Machine-learning estimates, not calculations

compound; symmetry; case; method; remark; result
cubic Sc2O3; -; N_O–Nb_Sc pair; ML-HSE06; shallow levels aren't counted; transition level above valence band (+4/+3) 1.12 eV
anatase (TiO2); -; Zn_Ti–V_O pair; ML-HSE06; shallow levels aren't counted; transition level above valence band (+2/0) 1.02 eV
GaAs; -; Sb_Ga–V_As pair; estimated HSE06; shallow levels aren't counted; transition level above valence band (+1/0) 1 eV
alpha-quartz SiO2; No. 154; B_Si–N_i pair; surrogate HSE06; shallow levels aren't counted; transition level above valence band (0/-1) 4.79 eV
InP; -; N_P–V_In pair; surrogate HSE06; shallow levels aren't counted; transition level above valence band (0/-1) 0.39 eV
ordered Hf0.5Zr0.5O2; No. 7; Ta_Hf–Na_i pair, ordered alloy; estimated HSE06; shallow levels aren't counted; transition level above valence band (-2/-3) 5.36 eV
hexagonal La2O3; No. 164; Be_La–Mg_La pair; ML-HSE06; shallow levels aren't counted; transition level above valence band (0/-2) 1.28 eV
monoclinic ZrO2; No. 14; Fe_Zr–W_Zr pair; ML-estimated HSE06; shallow levels aren't counted; transition level above valence band (0/-1) 3.38 eV